Estimated by a model fitted to DFT

compound, space group, system, method, migration barrier [eV]
α-quartz SiO2, P3_221, "Sb diffusing interstitially, singly positive", ML-predicted HSE, 0.5
MgO, Fm-3m, "Re migration by the interstitial mechanism, rock-salt, charge +1", estimated r²SCAN, 1.49
SnO2, P42/mnm, "Nb migration by the interstitial mechanism, rutile, charge +1", ML-predicted HSE, 1.56
CdTe, -, "Zr diffusing interstitially, doubly positive", estimated r²SCAN, 1.14